# Approximate values from a learned model for possibly hypothetical materials (not simulated directly)

When the SnSe monolayer/Pd(111) interface is calculated with ML-r²SCAN+rVV10, the unrelaxed work of separation is 2.0 J/m².
We ran ML-r²SCAN+rVV10 on the PdSe₂ monolayer/Ru(0001) interface and found that its unrelaxed work of separation is 3.4 J/m².
When the BiOI monolayer/Au(100) interface is calculated with ML-r²SCAN+rVV10, the unrelaxed work of separation is 0.5 J/m².
We ran ML-r²SCAN+rVV10 on monolayer GaSe on As(0001) and found that its unrelaxed work of separation is 0.2 J/m².
When the ZrSe₃ monolayer/Sb(011̄2) interface is calculated with ML-r²SCAN+rVV10, the unrelaxed work of separation is 0.5 J/m².
When the MoSe₂ monolayer/TiSe₂ interface is calculated with ML-r²SCAN+rVV10, the unrelaxed work of separation is 0.3 J/m².
When monolayer MoS2 on Nb(100) is calculated with ML-r²SCAN+rVV10, the unrelaxed work of separation is 3.2 J/m².
We ran ML-r²SCAN+rVV10 on the ZrSe₂ monolayer/Os(101̄0) interface and found that its unrelaxed work of separation is 1.7 J/m².
When the ZrS₃ monolayer/Rh(100) interface is calculated with ML-r²SCAN+rVV10, the unrelaxed work of separation is 3.6 J/m².
We ran ML-r²SCAN+rVV10 on the WSi₂N₄ monolayer/Ni(111) interface and found that its unrelaxed work of separation is 0.5 J/m².
We ran ML-r²SCAN+rVV10 on the PtTe₂ monolayer/PdBi₂ interface and found that its unrelaxed work of separation is 0.5 J/m².
We ran ML-r²SCAN+rVV10 on the α-In₂Se₃ monolayer (octahedral In down)/Re(101̄0) interface and found that its unrelaxed work of separation is 4.6 J/m².